Approximate values from a learned model for known or invented materials (not simulated directly).

crystal & space group & system & method & remark & result \\
\hline
Lu2HfO4Se & R-3m & - & ML-DD-r²SCANH with spin-orbit coupling & - & predicted band gap 3.7 eV \\
amorphous Sr52Hf48 oxide & - & - & ML-r2SCAN & a learned potential made the glass & static dielectric constant 15 \\
amorphous SiO$_{2}$–HfO$_{2}$ dielectric stack whose Pm–Sm–O interlayer contains 10.9×10¹⁴ cations per square centimetre (50% Pm and 50% Sm) & - & - & ML-r2SCAN & a learned potential made the glass; this method failed a lab check; the HfO2 is largely crystalline & threshold shift -0.53 V \\
Al host with La solute at T = 450 K & - & - & ML-r2SCAN & - & free energy of segregation to grain boundaries -1.8 eV \\
CdHfN$_{3}$H$_{6}$Br$_{3}$ & C2/c & - & ML-HSE06 & - & electronic permittivity 3.4 \\
ordered In$_{1.75}$Ga$_{0.25}$O$_{3}$ & C2/c & $\mathrm{Mg_{Ga}}$ defect & ML-HSE06 & further charges may be stable & transition level above valence band (0/-1) 0.6 eV \\
BaSnMoO$_{6}$ & C2 & - & ML-HSE06 & - & predicted band gap 3.6 eV \\
SrMgZnN2 & P-3m1 & - & ML-r²SCAN, without spin-orbit coupling, over all directions & - & mean electron effective mass 0.25 electron masses \\
Ce$_{10}$MgIn$_{2}$Sn$_{6}$B & P6/mmm & - & ML-r2SCAN & - & bulk modulus 51 GPa \\
Ta3C2 & R3m & - & ML-r2SCAN & - & bulk modulus 285 GPa \\
YOF (0001) with a Ce (001) overlayer & - & - & ML-r²SCAN+rVV10 with HSE06 band edges & - & electron barrier 1.6 eV \\
ZnTcF6 & R-3 & - & ML-r2SCAN & - & mean electron effective mass 10 electron masses \\
Ca3YMg4 & P4/mmm & (101) surface & ML-r2SCAN & - & work function 3.0 eV \\
ZrAg$_{9}$ & C2/m & - & ML-r2SCAN & - & formation energy 0.0 eV per atom \\
ScAl$_{3}$C$_{3}$ (0001)/In$_{4}$Se$_{3}$ (010) & - & - & ML-r²SCAN+rVV10 & this method failed a lab check & work of separation 1.4 J/m² \\
ordered ZnGe$_{0.5}$Sn$_{0.5}$P$_{2}$ & I$\bar{4}$ & $\mathrm{V_{Sn}}$ defect & ML-HSE06 & further charges may be stable & transition level above valence band (+1/0) 0.4 eV \\